Within ML-DFT (r2SCAN), monoclinic Ca5N2Se2 [C2/m, No. 12] is found to have an electronic permittivity of 5.4.

Within ML-HSE06 with spin–orbit coupling, the In0.8125Al0.1875P–GaAs0.1875P0.8125 heterointerface, (001) orientation, at the in-plane lattice constant of InAs (remark: this method failed a lab check) is found to have a hole barrier from the first layer into the second of -0.5 eV.

rhombohedral Ag2TiCl6 (silver titanium chloride) [R-3, No. 148] was studied in ML-r²SCAN+rVV10, where its electron effective mass equals 3 m_e.

Within ML-DFT (r2SCAN), amorphous W31Te36S19Se14 (remark: a learned potential made the glass) is found to have a static dielectric constant of 16.

Ti/C site exchange in orthorhombic Ti4GaC2 (titanium gallium carbide) [Cmcm, No. 63] (charge: 0) was studied in ML-DFT (r2SCAN), where its energy to exchange two nearby atoms equals 7.4 eV.

Within ML-DFT (r2SCAN), orthorhombic SrHf3Sc3PN5 [Cmcm, No. 63] is found to have a plasma frequency of 2.7 eV.

monoclinic Hf3MgCrMoRh2 [P21/c, No. 14] was studied in ML-DFT (r2SCAN), where its formation energy equals -0.4 eV/atom.

the SiO2(0001) (quartz structure)/NiAl(110) interface was studied in ML-r²SCAN+rVV10 with HSE06 band edges, where its electron barrier equals 2.8 eV.

triclinic Na5WSbSe2O6 [P-1, No. 2] was studied in ML-hybrid DFT (HSE06), where its predicted band gap equals 3.1 eV.

Within ML-r²SCAN+rVV10, orthorhombic AgCd2GaS4(100) covered by orthorhombic PbBr2(001) (remark: this method failed a lab check) is found to have a work of separation of 0.4 J/m².

Within ML-r²SCAN+rVV10, orthorhombic AuGa5Se4Te4 [Cmm2, No. 35] is found to have a predicted band gap of 0.5 eV.

Within ML-r²SCAN with HSE06's shift, amorphous Ge60Si40 oxide (remark: a learned potential made the glass; this method failed a lab check) is found to have a predicted Tauc gap of 5.4 eV.

a Pt2Sn3 contact on Si(111), with B segregated at the interface was studied in ML-r²SCAN with HSE06 band edges (remark: this method failed a lab check), where its electron barrier equals 0.9 eV.

CoFeVO5 [Pnma] was studied in ML-DFT (r2SCAN), where its predicted band gap equals 0.8 eV.

Tl3MoBrF5 [Cm] was studied in ML-r²SCAN+U, where its hole mass equals 5 m_e.

The (101) surface of Pa2NHTe2 [Ibam] was studied in ML-DFT (r2SCAN), where its adsorption energy of H by r2SCAN equals -0.5 eV.

Within ML-r²SCAN+rVV10, hexagonal Nb5N6(0001) covered by cubic TmIn3(100) (remark: this method failed a lab check) is found to have a work of separation of 2.1 J/m².

cubic RhSbS [P213, No. 198] was studied in ML-r²SCAN+rVV10, where its mean lattice thermal conductivity with one isotope of each element at 300 K by the Boltzmann equation in r2SCAN equals 23 W/(m K).

Zn3MgTe4 [I-42m] was studied in ML-hybrid DFT (HSE06), where its electronic permittivity equals 6.7.

amorphous Ge18S42Si40 was studied in ML-r²SCAN with HSE06's shift (remark: a learned potential made the glass; this method failed a lab check), where its predicted Tauc gap equals 1.5 eV.

The (10-1) surface of InAlS3 [P21/m] was studied in ML-r²SCAN+rVV10, where its ionization potential equals 6.7 eV.

Within ML-DFT (r2SCAN), monoclinic intermetallic FePd2Ga2 [C2/m, No. 12] is found to have a formation energy of -0.4 eV/atom.

triclinic KCo(SbO4)F [P-1, No. 2] was studied in ML-hybrid DFT (HSE06), where its predicted band gap equals 3.3 eV.

orthorhombic Ba2HfSnO6 (barium hafnium tin oxide) [Cmm2, No. 35] was studied in ML-DFT (r2SCAN) (remark: without LO-TO splitting), where its highest zone-center phonon equals 778 cm-1.

the (010) orthorhombic Zr10CoZn10Pb9Bi surface [Pmm2, No. 25] was studied in ML-DFT (r2SCAN), where its surface energy equals 1.0 J/m2.

monoclinic BiAlSe3 (bismuth aluminum selenide) [P21/m, No. 11] was studied in ML-hybrid DFT (HSE06), where its predicted band gap equals 1.6 eV.

orthorhombic intermetallic RuRhAg [Imm2, No. 44] was studied in ML-DFT (r2SCAN), where its plasma frequency equals 5.8 eV.

Within ML-r²SCAN+rVV10, Cu(111) on TiO2(100) (rutile structure) (remark: this method failed a lab check) is found to have a work of separation of 0.7 J/m².

the KBr(001) (rock salt type)/Re(0001) interface was studied in ML-r²SCAN+rVV10 with HSE06 band edges, where its electron barrier equals 2.2 eV.

Within ML-DFT (r2SCAN), a-SiO2 covered by largely disordered W3Ba (remark: a learned potential made the glass; this method failed a lab check) is found to have an effective work function of 2.9 eV.

Within ML-DFT (r2SCAN), a neutral Te vacancy in Te4PdW [C2/m] (Te-rich) is found to have a formation energy of 1.6 eV.

Within ML-r²SCAN with hybrid band edges, a-Hf0.6Dy0.4O1.8 on top of GaN (remark: a learned potential made the glass; this method failed a lab check; 4f levels left out) is found to have an electron barrier of 1.7 eV.